A fitted model's guesses (not first-principles results)

a film of PbTi₃O₇(101) on PbS(100), fit 2 was studied in ML-r2SCAN+rVV10 with HSE06 band edges, where its valence offset (film less substrate) equals -2.35 eV. Within ML-DFT-r2SCAN, Sc2PdZn3 in Fmmm is found to have a phonon-limited resistivity at 300 K of 30.5 μΩ cm. Within ML-DD-RSH-CAM, a substitutional indium impurity at the cadmium site in MgCdSe₂ in #156 (remark: further charges may be stable) is found to have a transition level above valence band (+1/0) of 2.97 eV. Within ML-DFT-r2SCAN, SiW₃O₇ in #136 is found to have a hole mass of 2.57 m_e. K₁₆Pb₇WCl₃₄ in #15 was studied in ML-r2SCAN+U+rVV10 and HSE06, where its static dielectric constant equals 9.9. Within ML-DFT-r2SCAN, the lithium–palladium anti-site defect pair in Li₄PdIrO₆ in #5 (charge: 0) is found to have an energy to exchange two nearby atoms of 1.00 eV. glassy hafnium silicon aluminum oxide (Si/(Hf+Si+Al) = 0.34, Al/(Hf+Si+Al) = 0.15) was studied in ML-r2SCAN+rVV10 (remark: a learned potential made the glass), where its formation energy equals -3.36 eV/atom. Within ML-DFT-r2SCAN, the (0001) surface of ScRhO3 in P63/mmc is found to have an ionization energy of 5.16 eV. Within an ML model of a dielectric-dependent hybrid + spin-orbit coupling, the LaScO₃/PbSnO₃ heterojunction, (001) orientation, at the in-plane lattice constant of La₀.₅Y₀.₅Al₀.₂₅Sc₀.₇₅O₃ (remark: this method failed a lab check) is found to have a hole barrier from the first layer into the second of -0.51 eV. Within ML-r2SCAN+rVV10, a Ni₃P(110)/CaS(100) junction (remark: this method failed a lab check) is found to have a work of separation of 1.00 J/m². Within ML-DFT-HSE06, Fe₂₀MoCl₃O₂₃ in #57 is found to have an electronic permittivity of 4.90. PdPt₁₂Sn₃ in #123 was studied in ML-DFT-r2SCAN, where its predicted band gap equals 0.00 eV. Within ML-DFT-r2SCAN, crystalline Pb₃Zr in contact with amorphous ZrO₂ (remark: a learned potential made the glass; this method failed a lab check) is found to have an effective work function of 3.78 eV. the InₓAl₁₋ₓN (x = 0.0625)/AlₓGa₁₋ₓN (x = 0.375) heterojunction, (101̄0) orientation, at the in-plane lattice constant of ZnO was studied in ML-HSE06 + spin-orbit coupling (remark: this method failed a lab check), where its hole barrier from the first layer into the second equals -0.31 eV. A scandium-on-lithium antisite in BaScLiSe₃ in #63 (growth conditions most conducive to defect formation) was studied in ML-r2SCAN+rVV10 with HSE06 band edges (remark: further charges may be stable), where its formation energy with Fermi level in mid gap equals -0.72 eV. Lithium at an interstitial site in γ-tantalum oxynitride was studied in an ML model of the study of a defect (r2SCAN, against HSE06's band edges) (remark: further charges may be stable), where its defect's formation energy in mid-gap, under the growth that favours it equals -0.59 eV. a CrZrTaO₆(100) slab in #102 (from the bulk band edges) was studied in ML-r2SCAN+U, where its ionization energy equals 7.59 eV. ThPd₆Sn₄ in #187 was studied in ML-DFT-r2SCAN, where its plasma frequency equals 3.45 eV. glassy SiBCN (atomic ratio Si:B:C:N = 66:11:10:13, 2.537 g/cc) was studied in ML-r2SCAN+rVV10 (remark: a learned potential made the glass), where its formation energy equals 0.03 eV/atom. Within ML-DFT-PBEsol, the (10-10) surface of MgNi2Cu3 in P6/mmm is found to have a surface energy of 1.77 J/m2. Within ML-r2SCAN+rVV10, BiSc6Se4 in Cmcm is found to have a shear modulus of 36.0 GPa. Within an ML model of the study of a defect (r2SCAN+rVV10, against HSE06's band edges, with one trapped carrier's self-interaction removed), La on Ba's site in Ba3TaAs3O in Pnma (remark: further charges may be stable) is found to have a defect's formation energy in mid-gap, under the growth that favours it of 0.09 eV. Within ML-r2SCAN with HSE06 band edges, the Fe/diamond(100) interface (remark: this method failed a lab check) is found to have an electron barrier of 4.09 eV. Within ML-DFT-r2SCAN, C₂₂H₂₆O₄ in #2 is found to have a mean electron effective mass of 6.2 m_e.